Machine-learning estimates, not calculations

Compound	Method	Remark	Interfacial work of separation [J/m^2]
film of Al$_3$Sc(111) on Li$_3$PO$_4$(110)	estimated r2SCAN+rVV10	this method failed a lab check: a work of adhesion's change between two substrates	0.61
Pt$_2$Ge(10$\bar{1}$0)/Cu$_3$Sn(001) junction	estimated r2SCAN+rVV10	-	2.55
Pm-3m SrTl(111) on Pnma SrZnO2(001)	estimated r2SCAN+rVV10	this method failed a lab check: work of separation	1.44
CaAg(111)/bcc W(100) junction	estimated r2SCAN+rVV10	-	2.44
WSi$_2$(001)/Co$_2$Al$_9$(001) junction	estimated r2SCAN+rVV10	-	3.71
Cmcm BaPd(010) on Pm-3m Sc3InN(110)	estimated r2SCAN+rVV10	-	1.21
Fm-3m Li2S(110) on Fd-3m Mg2GeO4(110)	estimated r2SCAN+rVV10	-	1.76
P63/mmc Mg(10-11) on P4/nmm LaCuOSe(101)	estimated r2SCAN+rVV10	this method failed a lab check: work of separation	1.05
GdScO$_3$(100)/hexagonal GaN(11$\bar{2}$0) junction	estimated r2SCAN+rVV10	-	1.7
Ag(111)/ZrMo$_2$O$_8$(20$\bar{1}$) junction	estimated r2SCAN+rVV10	this method failed a lab check: work of separation	0.65
Zr(0001)/Ni$_3$Se$_2$(10$\bar{1}$1) junction	estimated r2SCAN+rVV10	-	3.11
Ta(110)/InF$_3$(01$\bar{1}$2) junction	estimated r2SCAN+rVV10	this method failed a lab check: work of separation	2.47